Every entry in this file is a machine-learned estimate of what the listed functional would return, not a calculated or measured result. Some random noise has been added.

The ML-predicted r2SCAN functional places the interfacial dopant segregation energy for Sn at a site normally held by Ge in the interfacial region of amorphous Al2Si2O7/Ge(001) (remark: an idealized interface; a learned potential made the glass) at about -0.3 eV.
The interfacial dopant segregation energy that ML-predicted r2SCAN assigns to a single C atom replacing Si at the interface that SiGe(001) forms with V3Si (A15) (remark: an idealized interface) is -2.0 eV.
According to ML-predicted r2SCAN, the interface segregation energy (referenced to the dopant inside the semiconductor, negative if the best interface site attracts it) for an interface between Sb and Si(111) containing a substitutional Bi atom (remark: an idealized interface) equals -1.2 eV.
For the interfacial segregation energy of one Pd atom in an interstitial position at the buried interface of NiAs (NiAs type)-covered Ge(001) (remark: an idealized interface), ML-predicted r2SCAN yields -1.5 eV.
The predicted dopant segregation energy for Sn at a site normally held by Si at the buried interface of Sr (fcc)-covered SiGe(001) (remark: an idealized interface), using ML-predicted r2SCAN, is -0.6 eV.
[ML-predicted r2SCAN] The segregation energy (energy change on moving the dopant from inside the semiconductor to its most stable interface site) for C occupying one Ge site located at the Ge(111)/Hf5Ge3 (Mn5Si3 type) boundary (remark: an idealized interface) is about -2.2 eV.
The entry for the B_i defect at the interface between LaSi2 (ThSi2 type) and SiGe(001) (remark: an idealized interface) records the ML-predicted r2SCAN dopant segregation energy (positive if the dopant prefers the semiconductor interior to every interface site) as -3.7 eV.
If you need the segregation energy (minimum dopant energy over interface sites minus its energy within the semiconductor) for the Zn_Si substitutional defect at the junction of amorphous ZrO1.71N0.19 and SiGe3(001) (remark: an idealized interface; a learned potential made the glass), ML-predicted r2SCAN gives -1.25 eV.
The table lists the ML-predicted r2SCAN interfacial segregation energy for a single Mo interstitial in the interfacial region of AuSn (relaxed from COD 1510301)/Si(001) (remark: an idealized interface) as -2.0 eV.
The table lists the ML-predicted r2SCAN dopant segregation energy (positive if the dopant prefers the semiconductor interior to every interface site) for the Mo2B/Si(001) heterointerface hosting Sn substituting for Si (remark: an idealized interface) as -0.31 eV.
ML-predicted r2SCAN | the C interstitial at the buried interface of YIn-covered Ge(110) (remark: an idealized interface) | dopant segregation energy (positive if the dopant prefers the semiconductor interior to every interface site) | about -2.1 eV
Next is interstitial Ru at the interface of Si(111) with an overlayer of PdGe (MnP type) (remark: an idealized interface), where ML-predicted r2SCAN puts the dopant segregation energy (best interface site relative to the semiconductor interior, negative if the interface is preferred) at about -2.3 eV.
When one Au atom in an interstitial position at the TiAl (L10)/SiGe(110) interface (remark: an idealized interface) is treated with ML-predicted r2SCAN, the interface segregation energy is -2.1 eV.
For the solute segregation energy (energy with the dopant at its preferred interface site less that with it in the semiconductor) for an interface between Zn and Ge(001) containing a substitutional Bi atom (remark: an idealized interface), the ML-predicted r2SCAN value is -1.6 eV.
